These calculated values have been blurred a little, so none is exact.

In the case of a Si-on-N antisite defect next to Al substituting for Si in β-silicon nitride, the complex binding energy (neutral defects, positive = bound) from approximate DFT-HSE06 is about 3.2 eV.
Result for the boron dopant occupying germanium site 2 in atomic plane 1, surrounded by 2 Ti, 2 Ge and 2 Si atoms, in sample 4 of the interface between Si$_{0.5}$Ge$_{0.5}$ and amorphous Ti$_{0.50}$(Si,Ge)0.50, approximate HSE06 + spin-orbit coupling level, change in n-type Schottky barrier height: 0.2 eV.
Applied to the junction between Si$_{0.65625}$Ge$_{0.34375}$ and Si$_{0.9375}$Sn$_{0.0625}$, (001) orientation, at the in-plane lattice constant of Si, approximate HSE06 + spin-orbit coupling gives the VBM of Si$_{0.65625}$Ge$_{0.34375}$ relative to Si$_{0.9375}$Sn$_{0.0625}$ as 0.15 eV.
Here the trap level E$_t$ − E$_v$ (0/-) for Be on Al's site next to Y on Al's site in wurtzite AlN (P63mc) is given by approximate DFT-HSE06 as about 1.5 eV.
Density functional theory with approximate r2SCAN with HSE06 band edges puts the n-type barrier height for the AlN(0001)–YC$_2$ interface (remark: this method failed its lab check) at 2.06 eV.
Density functional theory with approximate r2SCAN with HSE06 band edges puts the p-type barrier height for the β-Ga$_2$O$_3$(001)–Tb interface (remark: this method failed its lab check; 4f levels left out) at 3.89 eV.
For a system consisting of In0.0625Al0.5Ga0.4375As/In0.4375Al0.5625P on GaAs(110), the approximate HSE06 + spin-orbit coupling CBM of In$_{0.4375}$Al$_{0.5625}$P relative to In$_{0.0625}$Al$_{0.5}$Ga$_{0.4375}$As is -0.28 eV.
At the approximate r2SCAN+rVV10 with HSE06 band edges level, the p-type barrier height for the cubic TaN(100)/Ba$_3$V$_2$O$_8$(01-12) contact (remark: this method failed a lab check: a barrier's change between two metals on one substrate) is 5.30 eV.
As for interstitial N next to an interstitial H atom in aluminum nitride (AlN) (remark: H_i–N_i(-4) may not be converged), the trap depth E$_c$ − E$_t$ (2-/4-) with approximate DFT-HSE06 comes out at 0.59 eV.
